Rough figures, taken from calculations and perturbed at random

4H-SiC in P63mc, complex of substitutional F on the C site and P on the C sublattice at nearest-neighbour separation; approximate HSE06; charge-conserving binding energy for F_C(-1) + P_C(+1) → F_C–P_C(0) 1.77 eV
monoclinic HfO2, Sc on Hf's site next to Zr on Hf's site; approximate HSE06; transition level below conduction band (0/-1) 5.29 eV
alpha-Ge, 1NN complex of a vacancy on the Ge sublattice with a single As atom replacing Ge; approximate HSE06; complex binding energy with E_F at the valence band's top 0.8 eV
2H-MoS2 in P63/mmc, F in place of one S atom; approximate HSE06; 0/-1 ionization level above the VBM 1.42 eV